Machine-learning estimates, not calculations

Crystal, Functional, Remark, Ideal work of separation (W_sep) [J m⁻²]
ZrIr3(111) (Pm-3m) grown on Cr2AlC(0001) (P63/mmc), estimated r2SCAN+rVV10, -, 6.1
MgB4(101) (Pnma) grown on RbHoSe2(10-14) (R-3m), estimated r2SCAN+rVV10, -, 1.4
NbSb2(001) (C2/m) grown on Ag(110) (Fm-3m), estimated r2SCAN+rVV10, -, 1.9
MnSb(10-10) (P63/mmc) grown on BaAg5(0001) (P6/mmm), estimated r2SCAN+rVV10, -, 1.3
TiRu(100) (Pm-3m) grown on Lu(10-11) (P63/mmc), estimated r2SCAN+rVV10, -, 4.8
PtIn2(111) (Fm-3m) grown on SrF2(111) (Fm-3m), estimated r2SCAN+rVV10, this method failed a lab check: work of separation, 0.4
P6/mmm NdGa2(10-12) on Pm-3m TmAu(111), estimated r2SCAN+rVV10, -, 2.4
Pmmn Ag3Sn(001) on Pnnm CuSe2(101), estimated r2SCAN+rVV10, -, 0.9
Fm-3m TaC(100) on P-3m1 CaMg2As2(0001), estimated r2SCAN+rVV10, this method failed a lab check: work of separation, 0.9
TaB(010) (Cmcm) grown on SnF4(001) (I4/mmm), estimated r2SCAN+rVV10, this method failed a lab check: work of separation, 2.3
CdAs2O6(10-10) (P-31m) grown on ZrO2(110) (Pca21), estimated r2SCAN+rVV10, -, 1.4
Fe3Si(111) (Fm-3m) grown on In(101) (I4/mmm), estimated r2SCAN+rVV10, -, 2.4
Ta2GaC(0001) (P63/mmc) grown on TmTl(110) (Pm-3m), estimated r2SCAN+rVV10, -, 3.2
Pna21 BeSiN2(010) on R-3c GaBO3(10-11), estimated r2SCAN+rVV10, -, 2.2
P6/mmm YSi2(11-20) on Fm-3m Li2S(110), estimated r2SCAN+rVV10, this method failed a lab check: work of separation, 0.5
Mo2N(001) (I41/amd) grown on Hf(10-10) (P63/mmc), estimated r2SCAN+rVV10, -, 4.2